Surrogate-model predictions

4H-SiC, Cl_C–N_Si pair; ML-estimated HSE; association energy for Cl_C (q = +2) + N_Si (q = +1) → (Cl_C–N_Si) (q = +3) (positive = bound) 1.64 eV
wurtzite GaN [P6₃mc, #186], Nb_Ga–Crᵢ pair; surrogate HSE; association energy for Nb_Ga (q = +2) + Crᵢ (q = +2) → (Nb_Ga–Crᵢ) (q = +4) (positive = bound) -1.51 eV
HfZrO4 [Pc], C on O's site next to Fe on Hf's site, an ordered alloy; ML-HSE (remark: shallow levels aren't counted); charge-state transition level (0/1−) under the CBM 1.94 eV
monoclinic HfO2 [P21/c], Ta on Hf's site next to Ti on Hf's site; ML-estimated HSE (remark: shallow levels aren't counted); charge-state transition level (2−/3−) under the CBM 0.06 eV
α-quartz SiO2 [P3221], Zr on Si's site next to interstitial C; surrogate HSE (remark: shallow levels aren't counted); acceptor ionization energy (0/1−) 5.23 eV
β-Ga₂O₃ [C2/m, #12], Ca_Ga–V_O pair; ML-predicted HSE; association energy for Fermi level at the host's own trapped hole's level (positive = bound) 0.6 eV
wurtzite AlN [P63mc], Ga on Al's site next to interstitial Ni; ML-estimated HSE; association energy for neutral pair from neutral constituents (positive = bound) 0.12 eV
ZrO2 [P42/nmc], S migration by the interstitial mechanism, tetragonal, charge +2; ML-predicted HSE; migration barrier 1.47 eV
2H-WSe₂ [P6₃/mmc, #194], F_Se–Te_Se pair; ML-HSE; association energy for p-type limit, EF = Ev (positive = bound) 0.21 eV
wurtzite BeO, B_Be–Sr_Be pair; ML-predicted HSE (remark: shallow levels aren't counted); charge-state transition level (2+/1+) referenced to the VBM 0.39 eV
θ-Al₂O₃ [C2/m, #12], diffusion of oxygen-site tellurium via oxygen vacancies, doubly positive; estimated r²SCAN; migration barrier 2.94 eV
zinc blende SiGe, Nᵢ–Oᵢ pair, chemically ordered alloy; ML-estimated HSE; association energy for Nᵢ (q = +1) + Oᵢ (q = 0) → (Nᵢ–Oᵢ) (q = +1) (positive = bound) 1.14 eV